Surrogate-model predictions for possibly hypothetical materials (not first-principles results):

ML-r2SCAN+rVV10 run on glassy germanium-antimony-tellurium (17 at.% Ge, 9 at.% Sb and 74 at.% Te) (remark: a learned potential made the glass) finished: material density = 5.58 g/cc
ML-r2SCAN+rVV10 run on glassy La10.9Hf10.5Ta7.1Zr5.4O66 (remark: a learned potential made the glass) finished: material density = 7.48 g/cc
ML-r2SCAN+rVV10 run on amorphous Ta68Y32 oxide (remark: a learned potential made the glass) finished: material density = 7.21 g/cc
ML-r2SCAN+rVV10 run on glassy IGTO (Sn:Ga:In = 69:18:13) (remark: a learned potential made the glass) finished: material density = 6.46 g/cc
ML-r2SCAN+rVV10 run on glassy B18.2Si16Ge2.2O63.6 (remark: a learned potential made the glass) finished: material density = 2.12 g/cc
ML-r2SCAN meta-GGA run on melt-quenched amorphous cobalt-yttrium-phosphorus (82 at.% Co, 9 at.% Y and 9 at.% P) (remark: a learned potential made the glass) finished: material density = 7.83 g/cc
ML-r2SCAN+rVV10 run on glassy Hf18Si8.7La8O65.3 (remark: a learned potential made the glass) finished: material density = 6.93 g/cc
ML-r2SCAN meta-GGA run on melt-quenched amorphous molybdenum-copper-aluminum (75 at.% Mo, 18 at.% Cu and 7 at.% Al) (remark: a learned potential made the glass) finished: material density = 9.33 g/cc
ML-r2SCAN meta-GGA run on melt-quenched amorphous nickel-magnesium-phosphorus (45 at.% Ni, 38 at.% Mg and 17 at.% P) (remark: a learned potential made the glass) finished: material density = 4.71 g/cc
ML-r2SCAN meta-GGA run on amorphous Fe43Hf26Si19Ta12 (remark: a learned potential made the glass) finished: material density = 10.89 g/cc
ML-r2SCAN+rVV10 run on glassy germanium-arsenic (47 at.% Ge and 53 at.% As) (remark: a learned potential made the glass) finished: material density = 5.09 g/cc
ML-r2SCAN+rVV10 run on amorphous W73Si27 oxide (remark: a learned potential made the glass) finished: material density = 4.67 g/cc
ML-r2SCAN+rVV10 run on amorphous Si36As23Se41 (remark: a learned potential made the glass) finished: material density = 3.53 g/cc
ML-r2SCAN+rVV10 run on glassy tantalum-germanium-selenium-sulfur (14 at.% Ta, 42 at.% Ge, 26 at.% Se and 18 at.% S) (remark: a learned potential made the glass) finished: material density = 5.42 g/cc
ML-r2SCAN+rVV10 run on glassy germanium-tellurium-sulfur (11 at.% Ge, 52 at.% Te and 37 at.% S) (remark: a learned potential made the glass) finished: material density = 4.47 g/cc
ML-r2SCAN+rVV10 run on glassy Ta18.6Ga11.6Hf1.9O67.8 (remark: a learned potential made the glass) finished: material density = 6.90 g/cc
ML-r2SCAN+rVV10 run on amorphous P10Se71S19 (remark: a learned potential made the glass) finished: material density = 3.61 g/cc
ML-r2SCAN+rVV10 run on amorphous Zn56Ag26Hf18 oxide (remark: a learned potential made the glass) finished: material density = 7.18 g/cc
ML-r2SCAN meta-GGA run on glassy nickel-tellurium (73 at.% Ni and 27 at.% Te) (remark: a learned potential made the glass) finished: material density = 8.29 g/cc
ML-r2SCAN+rVV10 run on glassy Te20Ba9.1Si7.3O63.6 (remark: a learned potential made the glass) finished: material density = 4.96 g/cc
ML-r2SCAN+rVV10 run on glassy hafnium-tellurium-selenium (17 at.% Hf, 66 at.% Te and 17 at.% Se) (remark: a learned potential made the glass) finished: material density = 6.21 g/cc
ML-r2SCAN+rVV10 run on glassy Si32.4La4.8O43.9N18.8 (remark: a learned potential made the glass) finished: material density = 3.18 g/cc
ML-r2SCAN+rVV10 run on glassy Si15.8Mg13.3Y10.4Al2.1O47.9N10.5 (remark: a learned potential made the glass) finished: material density = 3.56 g/cc
ML-r2SCAN+rVV10 run on amorphous Si53Ba36La11 oxide (remark: a learned potential made the glass) finished: material density = 4.22 g/cc
ML-r2SCAN+rVV10 run on glassy W22.2Al4.5O73.3 (remark: a learned potential made the glass) finished: material density = 5.09 g/cc
ML-r2SCAN+rVV10 run on amorphous Si63Al18B15Zr4 oxynitride with 22% N (remark: a learned potential made the glass) finished: material density = 2.58 g/cc
ML-r2SCAN meta-GGA run on melt-quenched amorphous iron-zirconium-tungsten (70 at.% Fe, 25 at.% Zr and 5 at.% W) (remark: a learned potential made the glass) finished: material density = 8.00 g/cc
ML-r2SCAN+rVV10 run on amorphous In46Sb35Ga13Hf6 oxide (remark: a learned potential made the glass) finished: material density = 6.58 g/cc
ML-r2SCAN+rVV10 run on glassy zinc-bismuth-arsenic-sulfur (33 at.% Zn, 26 at.% Bi, 9 at.% As and 32 at.% S) (remark: a learned potential made the glass) finished: material density = 5.81 g/cc
ML-r2SCAN+rVV10 run on amorphous In57Hf32Sn11 oxide (remark: a learned potential made the glass) finished: material density = 7.69 g/cc
ML-r2SCAN+rVV10 run on glassy Si26.4Mg14.2O44.6N14.9 (remark: a learned potential made the glass) finished: material density = 2.77 g/cc
ML-r2SCAN+rVV10 run on glassy calcium-arsenic-tellurium (40 at.% Ca, 8 at.% As and 52 at.% Te) (remark: a learned potential made the glass) finished: material density = 4.34 g/cc